Estimated by a model fitted to DFT

[surrogate r2SCAN+rVV10] MnAl (001)/Cu2ZnSnS4 (100) interface (remark: this method failed a lab check: work of separation): ideal work of separation = 2.23 J/m^2
[surrogate r2SCAN+rVV10] P3221 SiO2(10-11) on Fm-3m BaSe(100): ideal work of separation = 1.45 J/m^2
[surrogate r2SCAN+rVV10] ScAl3 (100)/Nb (111) interface: ideal work of separation = 3.56 J/m^2
[surrogate r2SCAN+rVV10] NdSe (100)/CuAl (001) interface: ideal work of separation = 1.76 J/m^2
[surrogate r2SCAN+rVV10] Cr (110)/Mg2V2O7 (010) interface (remark: this method failed a lab check: work of separation): ideal work of separation = 2.46 J/m^2
[surrogate r2SCAN+rVV10] Na (110)/Mo-ended rhombohedral MoB2-type MoB2 (0001) stack (remark: this method has passed no lab check, and failed one on pairs that react): ideal work of separation = 1.45 J/m^2
[surrogate r2SCAN+rVV10] Im-3m Na(110) on Pm-3m CsPbF3(110) (remark: this method failed a lab check: work of separation): ideal work of separation = 0.42 J/m^2
[surrogate r2SCAN+rVV10] WC (11-20)/Nd (0001) interface: ideal work of separation = 3.35 J/m^2
[surrogate r2SCAN+rVV10] MgS (100)/cubic HfO2 (110) interface: ideal work of separation = 0.97 J/m^2
[surrogate r2SCAN+rVV10] P4/nmm BaHCl(101) on Fm-3m PbS(100): ideal work of separation = 0.63 J/m^2
[surrogate r2SCAN+rVV10] CoSi (110)/KSmS2 (10-14) interface (remark: this method failed a lab check: work of separation): ideal work of separation = 0.81 J/m^2
[surrogate r2SCAN+rVV10] Pt2Si (101)/Au (111) interface: ideal work of separation = 2.33 J/m^2
[surrogate r2SCAN+rVV10] CrO2 (110)/Y2C (0001) interface: ideal work of separation = 4.77 J/m^2
[surrogate r2SCAN+rVV10] Co2MnSn (110)/InOF (011) interface (remark: this method failed a lab check: work of separation): ideal work of separation = 1.34 J/m^2
[surrogate r2SCAN+rVV10] Lu2Ti2O7 (110)/cubic CdS (110) interface: ideal work of separation = 0.53 J/m^2
[surrogate r2SCAN+rVV10] Im-3m Li(110) on Cmce Ga(111): ideal work of separation = 1.84 J/m^2